{"compound": "Ba4CuNb3O12", "space_group": "Im-3m", "method": "ML-r2SCAN meta-GGA", "bulk modulus (K) [GPa]": 141}
{"compound": "Mn2TlP4IrPd3W", "space_group": "P-6m2, No. 187", "method": "ML-r2SCAN meta-GGA", "bulk modulus (K) [GPa]": 112}